Predictions of a model fitted to DFT for materials that may not exist (not first-principles results):

According to ML-r²SCAN+rVV10, a-Al26.7Hf9.2Si5.8O35N23.3 (remark: a learned potential made the glass) has a formation energy of -2.48 eV/atom.
According to ML-r²SCAN+rVV10, the orthorhombic SnCr2O7(100) surface (Cmcm, orthorhombic) has an ionization energy of 7.18 eV.
According to ML-HSE06 with spin–orbit coupling, ZnS1−xTex (x = 0.25)/InxGa1−xP (x = 0.75) on a (001) In0.25Al0.75As substrate (remark: this method failed a lab check) has a hole barrier from the first layer into the second of -0.09 eV.
According to ML-r²SCAN+rVV10, FePt (001) on Li3N (11-20), lattice match 2 (remark: this method failed a lab check) has a work of separation of 2.45 J/m².
At the ML-r²SCAN with HSE06 band edges level, Sr on Se's site in CuGa3As2Se2 (P-4m2) (remark: further charges may be stable) shows a transition level above valence band (0/-1) of 0.58 eV.
At the ML-r²SCAN+rVV10 with HSE06 band edges level, Se on P's site in Ba2CaAl2P4 (C2/m) (remark: further charges may be stable) shows a transition level above valence band (+1/0) of 1.01 eV.
At the ML-DFT-HSE06 level, tetragonal CuRhSnS4 (P4_122, tetragonal) shows a predicted band gap of 1.72 eV.
According to ML-r²SCAN+rVV10 with HSE06 band edges, YRh2 (110) on top of P2O5 (100) (remark: this method failed a lab check) has an electron barrier of 1.20 eV.
According to ML-DFT-r2SCAN, rhombohedral TeS3 (R-3c, rhombohedral) has a mean electron mass of 0.30 m_e.
At the ML-DFT-r2SCAN level, the (111) surface of C8H15N3S (I-4m2) (from the bulk band edges) shows an ionization energy of 4.94 eV.
At the ML-r²SCAN, quasi-harmonic to first order level, orthorhombic LaF3 (lanthanum trifluoride) (Pnma, orthorhombic) shows a mean linear thermal expansion at 300 K by r2SCAN of 13.7 10⁻⁶/K.
At the ML-r²SCAN+rVV10 level, Cs2ReI4Cl2 (C2/m) shows a mean electron mass of 6.2 m_e.
At the ML-r²SCAN+rVV10 level, rhombohedral NaLaSe2 (R-3m, rhombohedral) (temp. 300 K) shows an isotopically pure lattice thermal conductivity of 2.88 W/(m K).
According to ML-DFT-r2SCAN, orthorhombic HfTa3 (Immm, orthorhombic) has a predicted band gap of 0.00 eV.
According to ML-r²SCAN+rVV10 with HSE06 band edges, Pm (0001) on top of Cu2S (101) (remark: this method failed a lab check; 4f levels left out) has an electron barrier of 0.39 eV.
According to ML-r²SCAN+rVV10, the monoclinic Al2Si2O7(110) surface (C2/m, monoclinic) has an ionization energy of 8.06 eV.
According to ML-HSE06 with spin–orbit coupling, InxAl1−xP (x = 0.8125)/Hg0.1875Cd0.125Mg0.6875Se on a (001) InP substrate (remark: this method failed a lab check) has an electron barrier from the first layer into the second of -0.17 eV.
At the ML-DFT-PBEsol level, the tetragonal Sc6B4Pt2IN4Cl2(001) surface (P-4m2, tetragonal) shows a work function of 4.45 eV.
At the ML-DFT-r2SCAN level, a neutral vacancy on the Nb sublattice in monoclinic Nb25S48 (Cm, monoclinic) (in the niobium-rich limit) shows a defect formation energy of 3.87 eV.
According to ML-DFT-r2SCAN, the tetragonal Ni3Cd(112) surface (I4/mmm, tetragonal) has an adsorption energy of H by r2SCAN of -0.72 eV.
At the ML-r²SCAN with HSE06's shift level, a-Zr20.4Ti6.1Zn5Al4.3O64.3 (remark: a learned potential made the glass; this method failed a lab check) shows a predicted Tauc gap of 4.47 eV.
At the ML-DFT-r2SCAN level, the monoclinic BaTb7Al3Ge(11-2) surface (Cm, monoclinic) shows a work function of 3.13 eV.
According to ML-r²SCAN+rVV10 with HSE06 band edges, hexagonal NbN (10-10) on top of BAs (110) (remark: this method failed a lab check) has an electron barrier of 1.11 eV.
According to ML-DFT-HSE06, triclinic CoLa8F3O32 (P1, triclinic) has a predicted band gap of 2.03 eV.